At the ML-DFT (r2SCAN) level, silicon sodium phosphorus barium oxide glass (Na/(Si+Na+P+Ba) = 0.28, P/(Si+Na+P+Ba) = 0.26, Ba/(Si+Na+P+Ba) = 0.06) (remark: a learned potential made the glass) shows a static dielectric constant of 5.63.
At the ML-DFT (r2SCAN) level, amorphous Al48B52 at 2.725 g/cm³ (remark: a learned potential made the glass) shows a static dielectric constant of 18.3.
According to ML-DFT (r2SCAN), amorphous Y61La19Nb12W8 oxide (remark: a learned potential made the glass) has a static dielectric constant of 20.7.
According to ML-DFT (r2SCAN), amorphous Si83Ge11Al6 oxide (remark: a learned potential made the glass) has a static dielectric constant of 4.06.
At the ML-DFT (r2SCAN) level, lanthanum strontium oxide glass (La0.88Sr0.12O1.44) (remark: a learned potential made the glass) shows a static dielectric constant of 24.6.
According to ML-DFT (r2SCAN), TaLuLaON glass (24.8 at.% Ta, 8.4 at.% Lu, 3.3 at.% La, 31.8 at.% O and 31.8 at.% N) (remark: a learned potential made the glass) has a static dielectric constant of 23.7.
At the ML-DFT (r2SCAN) level, amorphous Hf68Fe24Y8 oxide (remark: a learned potential made the glass) shows a static dielectric constant of 18.8.
According to ML-DFT (r2SCAN), tantalum boron titanium zirconium oxide glass (B/(Ta+B+Ti+Zr) = 0.23, Ti/(Ta+B+Ti+Zr) = 0.15, Zr/(Ta+B+Ti+Zr) = 0.13) (remark: a learned potential made the glass) has a static dielectric constant of 16.3.
At the ML-DFT (r2SCAN) level, Sc-In-O glass (cation ratio Sc:In = 92:8) (remark: a learned potential made the glass) shows a static dielectric constant of 19.9.
According to ML-DFT (r2SCAN), SiAlON glass (32.1 at.% Si, 6.1 at.% Al, 38.3 at.% O and 23.5 at.% N) (remark: a learned potential made the glass) has a static dielectric constant of 6.18.
According to ML-DFT (r2SCAN), zirconium silicon tellurium oxide glass (Zr0.5Si0.3Te0.2O2) (remark: a learned potential made the glass) has a static dielectric constant of 13.7.
According to ML-DFT (r2SCAN), amorphous La46Ti35Nb19 oxide (remark: a learned potential made the glass) has a static dielectric constant of 24.3.
According to ML-DFT (r2SCAN), amorphous Si73Y18Ba9 oxynitride with 33% N (remark: a learned potential made the glass) has a static dielectric constant of 9.2.
According to ML-DFT (r2SCAN), Ge-S-Se glass (31 at.% S and 29 at.% Se, balance Ge) (remark: a learned potential made the glass) has a static dielectric constant of 11.5.
According to ML-DFT (r2SCAN), Si-Bi-Te glass (6 at.% Bi and 4 at.% Te, balance Si) (remark: a learned potential made the glass) has a static dielectric constant of 15.7.
At the ML-DFT (r2SCAN) level, aluminum hafnium oxide glass (Al0.79Hf0.21O1.605) (remark: a learned potential made the glass) shows a static dielectric constant of 10.8.